formula & space group & system & theory & remark & result \\
\hline
amorphous C79La21 at 2.225 g/cm³ & - & - & ML-r2SCAN+rVV10 & a learned potential made the glass & formation energy relative to the pure elements -0.04 eV/atom \\
NaSbO$_{3}$–LaScO$_{3}$ heterointerface on NaSbO$_{3}$(001) & - & - & an ML model of a dielectric-dependent hybrid+SOC & this method failed a lab check & conduction band offset ΔE$_{c}$ (positive if lower in NaSbO$_{3}$) 3.27 eV \\
SrPt$_{2}$IrAl$_{2}$ & No. 164 & - & ML-r²SCAN & - & modulus of elasticity in shear 57 GPa \\
VS$_{2}$ contact to ML MoSSe (Se side down) & - & - & ML-r2SCAN+rVV10 with HSE06 band edges & this method failed a lab check & E$_{c}$ − E$_{F}$ at the interface 1.66 eV \\
NiSe & No. 198 & - & ML-r²SCAN & - & estimated electronic band gap 0.00 eV \\
CdSe$_{0.8125}$S$_{0.1875}$–In$_{0.8125}$Al$_{0.1875}$P$_{0.75}$Sb$_{0.25}$ heterointerface on GaSb(001) & - & - & ML-HSE06+SOC & this method failed a lab check & conduction band offset ΔE$_{c}$ (positive if lower in CdS$_{0.1875}$Se$_{0.8125}$) 0.33 eV \\
Sr$_{5}$Ta$_{2}$O$_{10}$(100) surface & No. 36 & - & ML-r²SCAN & - & E$_{surf}$ 0.79 J m-2 \\
CsInWO4BrCl & P-1 & - & ML-r²SCAN & - & mean κ$_{lat}$ at 300 K with no phonon–isotope scattering (r2SCAN phonon BTE) 0.53 W m⁻¹ K⁻¹ \\
LiIr2Sn2Si2 & R-3m & (01-15) surface & ML-RPBE & - & H adsorption energy (RPBE) -0.21 eV \\
CoGeAsS$_{3}$ & No. 19 & - & ML-r2SCAN and r2SCAN+rVV10 & - & high-frequency dielectric constant ε$_{∞}$ 12.4 \\
glassy SnO$_{2}$-ZnO-ZrO$_{2}$ (25 mol% ZnO and 21 mol% ZrO$_{2}$, balance SnO$_{2}$) & - & - & ML-r2SCAN+rVV10 & a learned potential made the glass & formation energy relative to the pure elements -2.14 eV/atom \\
YCd$_{2}$AsSe$_{2}$(0001) surface & No. 164 & - & an ML model of the study of adsorption in HSE06+D4 (starting from r2SCAN's structures) & - & H adsorption energy (HSE06+D4) 1.08 eV \\
Ge$_{2}$AsSe$_{2}$ & No. 160 & - & ML-r2SCAN+rVV10 & - & free-carrier plasma frequency 3.59 eV \\
Sb$_{2}$S$_{3}$(011) surface & No. 11 & from the bulk band edges & ML-r2SCAN+rVV10 & - & ionization energy 5.23 eV \\
MgCd2Te3 & Cc & (33-1) surface & ML-r2SCAN+rVV10 & - & E$_{surf}$ 0.40 J m-2 \\
Li2UTiO6 & P21/c & - & ML-HSE06 & - & estimated electronic band gap 3.69 eV \\